ML-r2SCAN+rVV10 gives amorphous Ge54Ti46 oxide (remark: a learned potential made the glass) a density (d) of 3.8 g/cm³. ML-r2SCAN+rVV10 predicts that amorphous Si59P23B18 oxide (remark: a learned potential made the glass) has a density (d) of 2.2 g/cm³. ML-r2SCAN+rVV10 predicts that amorphous Sn9Ge42Se49 (at.%) (remark: a learned potential made the glass) has a density (d) of 5.0 g/cm³. ML-r²SCAN predicts that amorphous Ti56Pd23Si15Sb6 (at.%) (remark: a learned potential made the glass) has a density (d) of 6.3 g/cm³. ML-r2SCAN+rVV10 gives amorphous Sn28Ge57Te5S10 (at.%) (remark: a learned potential made the glass) a density (d) of 5.4 g/cm³. ML-r2SCAN+rVV10 predicts that amorphous P13Te6Se81 (at.%) (remark: a learned potential made the glass) has a density (d) of 4.1 g/cm³. ML-r²SCAN gives amorphous Fe63Y11Si10B16 (at.%) (remark: a learned potential made the glass) a density (d) of 6.4 g/cm³. ML-r2SCAN+rVV10 predicts that amorphous Al56Si44 oxynitride with 33% N (remark: a learned potential made the glass) has a density (d) of 2.9 g/cm³. ML-r²SCAN gives amorphous Fe45Co38Zr17 (at.%) (remark: a learned potential made the glass) a density (d) of 7.9 g/cm³. ML-r2SCAN+rVV10 gives amorphous (TiO2)0.588(HfO2)0.282(Al2O3)0.13 (remark: a learned potential made the glass) a density (d) of 5.4 g/cm³. ML-r2SCAN+rVV10 predicts that amorphous (HfO2)0.769(TiO2)0.205(Ta2O5)0.026 (remark: a learned potential made the glass) has a density (d) of 8.4 g/cm³. ML-r²SCAN gives amorphous Ni33Al24Fe29B14 (remark: a learned potential made the glass) a density (d) of 6.5 g/cm³.